Machine-learning estimates, not calculations

ferroelectric orthorhombic HfO2, C_O–W_Hf complex | ML-predicted HSE06 (remark: shallow levels aren't counted) | trap level E_t − E_v (0/4+) 2.57 eV